Estimated by a model fitted to DFT

AuSn(10-10) (P6_3/mmc)/Au(110) (Fm-3m) by estimated r2SCAN+rVV10 => separation work 1.68 J/m²
LaSn3(110) (Pm-3m)/LaCuO3(10-14) (R-3c) by estimated r2SCAN+rVV10 => separation work 2.89 J/m²
Fm-3m Rh2P(100) on Pnma MgB4(001) by estimated r2SCAN+rVV10 (remark: this method failed a lab check: work of separation) => separation work 4.67 J/m²
BaMg2As2(0001) (P-3m1)/LiBr(110) (Fm-3m) by estimated r2SCAN+rVV10 => separation work 0.42 J/m²
YPt2(100) (Fd-3m)/ScSe(100) (Fm-3m) by estimated r2SCAN+rVV10 => separation work 2.02 J/m²
RuAl(110) (Pm-3m)/HfW2(100) (Fd-3m) by estimated r2SCAN+rVV10 => separation work 4.66 J/m²
MoC(10-10) (P-6m2)/Si(100) (Fd-3m) by estimated r2SCAN+rVV10 (remark: this method failed a lab check: work of separation) => separation work 3.13 J/m²
Fm-3m CoSi2(110) on I-42d ZnGeP2(110) by estimated r2SCAN+rVV10 (remark: this method failed a lab check: work of separation) => separation work 2.23 J/m²
ZnSe(110) (F-43m)/KI(110) (Fm-3m) by estimated r2SCAN+rVV10 => separation work 0.28 J/m²
HfGeO4(001) (I4_1/a)/RbCl(100) (Fm-3m) by estimated r2SCAN+rVV10 => separation work 0.37 J/m²
Ag(111)/SrMoO4(112) interface by estimated r2SCAN+rVV10 (remark: this method failed a lab check: a work of adhesion's change between two substrates) => ideal work of separation (W_sep) 0.59 J/m²
Sr4As2O(001) (I4/mmm)/Ba2ZnAs2(010) (Ibam) by estimated r2SCAN+rVV10 => separation work 1.05 J/m²
Bi2Te2Se(0001) (R-3m)/ZnAs(001) (Pbca) by estimated r2SCAN+rVV10 => separation work 0.3 J/m²
TaB2(10-12) (P6/mmm)/HfB2(10-11) (P6/mmm) by estimated r2SCAN+rVV10 => separation work 3.31 J/m²
TaN(100) (Fm-3m)/LaTaO4(001) (P2_1/c) by estimated r2SCAN+rVV10 (remark: this method failed a lab check: work of separation) => separation work 1.12 J/m²
MoP(10-10) (P-6m2)/RbCaF3(100) (Pm-3m) by estimated r2SCAN+rVV10 (remark: this method failed a lab check: work of separation) => separation work 0.38 J/m²